Task: estimate the ML-r2SCAN with HSE06 band edges result for an Al/O-terminated diamond(110) Schottky junction (remark: this method failed a lab check).
Answer: φ_Bn 3.13 eV